Output of a DFT surrogate for materials that may not exist.

[ML-r2SCAN with hybrid band edges] GaN covered by a-TaDyO4 (remark: a learned potential made the glass; this method failed a lab check; 4f levels left out): conduction band step from the semiconductor to the insulator = 1.61 eV